Estimates for ideal, clean interfaces

Fm-3m GeTe(100) on Fm-3m CdO(100)
functional: ML-r2SCAN+rVV10
work of separation: 0.8 J/m²

cubic HoTl(110)/rutile-type RuO₂(110) junction
functional: ML-r2SCAN+rVV10
work of separation: 4 J/m²